crystal, symmetry, theory, refractive index at a wavelength of 589 nm
tetragonal V2ZrCs2O8, #140, ML-r²SCAN shifted to the HSE06 gap, 1.9